Estimates from a network trained on simulations for real and hypothetical materials.

- In2Zn(CO4)2·6H2O in P21/c: ML-r2SCAN formation energy -1.34 eV per atom